Compound, Symmetry, Method, Formation energy [eV per atom]
FeS2, Pnnm, ML-r2SCAN, -0.54
Ba2RuP, Amm2, ML-r2SCAN, -0.62